Predictions of a model fitted to DFT for materials that may not exist (not simulated directly):

Within ML-r²SCAN, orthorhombic ErPS (space group Pnma) (remark: without LO-TO splitting) is found to have a top optical phonon of 408 cm⁻¹.

The neutral point defect Vac_W in tetragonal W8C5 (space group I4/mcm) (W-rich) was studied in ML-r²SCAN, where its defect formation energy equals 0.90 eV.

Within ML-r²SCAN, Hf8Zr4Si9NiRh2 (space group P63/mmc) is found to have a plasma frequency of 2.39 eV.

Within ML-r²SCAN, rhombohedral barium selenite(01-12) (space group R3m) is found to have an ionization potential of 5.39 eV.

Within ML-HSE06 + spin-orbit coupling, CdS0.3125Se0.6875/In0.4375Ga0.5625As0.6875Sb0.3125 on InP(001) (remark: this method failed a lab check) is found to have an electron barrier from the first layer into the second of 0.17 eV.

melt-quenched amorphous Ge0.09Te0.74Se0.17 was studied in ML-r2SCAN+rVV10 (remark: a learned potential made the glass), where its Young's modulus equals 18.1 GPa.

Within an ML model of a dielectric-dependent hybrid + spin-orbit coupling, the K0.5Ag0.5Ta0.75Nb0.25O3/LaIn0.25Sc0.75O3 heterojunction (substrate: LaScO3(001)) (remark: this method failed a lab check) is found to have an electron barrier from the first layer into the second of 2.93 eV.

Within ML-r2SCAN with HSE06 band edges, boron arsenide (110) contacted by ScRh (remark: this method failed a lab check) is found to have an electron barrier of 1.36 eV.